Throughout this document, values are a machine-learned model's estimates of what the named functional would produce, not calculations or measurements. Some random noise has been added.

In the case of the complex formed when the O_i defect joins a single Zn4V defect in germanium (remark: all defects neutral), the binding energy of the added interstitial from ML-HSE06 is 2.7 eV.
The value we adopt for the ML-HSE06 neutral-pair binding energy of Mo at an interstitial site directly beside a single Na interstitial in Si is 0.9 eV.
With the ML-HSE06 functional, the total association energy (energy released when the vacancy and all dopants come together, all species neutral) for a vacancy whose nearest neighbours include one P and one Si in germanium works out to 1.3 eV.
Result for a vacancy with three Be on neighbouring lattice sites in Si (Fd-3m) with the Ru_i defect attached, ML-HSE06 level, attachment energy (one extra neutral interstitial joining a neutral cluster, positive if bound): about 2.47 eV.
In the case of Cu substituting for Si next to Na occupying one Ge site in SiGe (F-43m), the pairing energy (isolated neutral defects minus neutral pair, positive if bound) from ML-HSE06 is 2.0 eV.
The entry for N at an interstitial site in the first coordination shell of Mg occupying one Si site in SiGe (F-43m) records the ML-HSE06 complex binding energy (sum of the two neutral formation energies minus that of the neutral pair) as 1.63 eV.
With ML-HSE06, the neutral-state binding energy for a defect pair in SiGe (F-43m) with P occupying one Si site next to substitutional S on the Ge site is 1.2 eV.
ML-HSE06 predicts the cumulative binding energy for the As2CV cluster in silicon (remark: all defects neutral) to be about 4.1 eV.
Within ML-HSE06, the defect binding energy (pair and separate parts all uncharged, positive means bound) for a defect pair in germanium with the S-on-Ge substitution next to interstitial N comes to 2.2 eV.
If ML-HSE06 is used for silicon containing interstitial Na attached to a vacancy decorated with one Bi on adjacent substitutional sites, the resulting sequential binding energy (energy with which the preformed neutral cluster holds one further neutral interstitial) is 2.2 eV.
According to ML-HSE06, the trap binding energy (last interstitial only, all species neutral, positive if trapped) for the Au_i defect bound to the dopant-decorated vacancy Ga4V in germanium equals about 5.1 eV.
In ML-HSE06, the trap binding energy (last interstitial only, all species neutral, positive if trapped) associated with one N atom in an interstitial position held at a vacancy whose nearest neighbours include one N in Si is about 4.5 eV.
The ML-HSE06 data give the full dissociation energy (cost of separating the cluster into a vacancy and individual dopants, all neutral) for the vacancy-dopant cluster TeP2V in germanium as about 5.4 eV.
The table lists the ML-HSE06 pair binding energy for a complex of the Zn-on-Ge substitution and substitutional Ga at nearest-neighbour separation in Ge (remark: all defects neutral) as -0.22 eV.
